The following values are all machine-learning estimates of the named functional's results, rather than calculations or measurements. Some random noise has been added.

Our ML-predicted r2SCAN estimate of the segregation energy (minimum dopant energy over interface sites minus its energy within the semiconductor) for C substituting for Si at the interface between VGe2 and Si(111) (remark: an idealized interface) is -0.73 eV.
With ML-predicted r2SCAN, the relaxed adhesion energy (work per area to split the interface, minimized over which surface keeps the impurity) for a layer of Hf(0001) on a substrate of CoSi(001) (FeSi structure) with an amount of Mg equivalent to 1.67 ML sandwiched between them (remark: not checked against measurements) is 2.3 J/m2.
Within the ML-predicted HSE06 approximation, the defect binding energy (pair and separate parts all uncharged, positive means bound) for one Al atom in an interstitial position and a single Se atom replacing Ge in adjacent positions in the germanium lattice takes the value 2.42 eV.
For the interface segregation energy for Te occupying one Si site at the amorphous B0.9Hf0.1O1.55/Si(001) interface (remark: an idealized interface; a learned potential made the glass), the ML-predicted r2SCAN value is -0.8 eV.
The segregation energy obtained with ML-predicted r2SCAN for the vanadium interstitial at an interface site in the Ru2Si/SiGe(001) stack (remark: an idealized interface) is -1.85 eV.
For Sb(0001) on PdCoO2(01-12) (delafossite structure) with O at 4.1 atoms per nm² between them (remark: this method has passed no lab check, and failed one on pairs that react), the ML-predicted r2SCAN+rVV10 relaxed separation energy per unit area is about 1.0 J/m².
The short answer is that the ML-predicted r2SCAN interface segregation energy (referenced to the dopant inside the semiconductor, negative if the best interface site attracts it) for the H interstitial at the interface of Rh on Ge(001) (remark: an idealized interface) is -1.68 eV.
Estimated film-substrate work of separation (including relaxation, with the impurity remaining on the surface where it is more stable) for VC(110) (rock salt structure) covered first with 8.3 Zr atoms per square nanometre and then with RuAl(110) (remark: not checked against measurements) (ML-predicted r2SCAN): 3.5 J/m2.
ML-predicted HSE06 | one S atom in place of a host Te atom as a nearest neighbour of Pt occupying one Cd site in CdTe (F-43m) | pair binding strength (energy by which the neutral pair lies below its separate neutral constituents) | 0.3 eV
For a system consisting of substitutional In at an interface site in the Cr/Ge(001) stack (remark: an idealized interface), the ML-predicted r2SCAN bulk-to-interface segregation energy is about -0.6 eV.
For a single B atom replacing Ti directly beside the vanadium interstitial in rutile TiO2, ML-predicted HSE06 gives the binding energy (drop in energy from two distant neutral defects to one neutral pair) as 4.5 eV.
The film-substrate work of separation (including relaxation, with the impurity remaining on the surface where it is more stable) for the Rh(111)/rutile-type MgF2(101) stack with 3.0 atoms of H per square nanometre between the layers (remark: not checked against measurements), according to ML-predicted r2SCAN, is about 0.2 J/m².
With ML-predicted HSE06, the neutral-state binding energy for the nearest-neighbour configuration of an extra S atom between lattice sites and the O_i defect in ZrSiO4 (I41/amd) is about 1.8 eV.
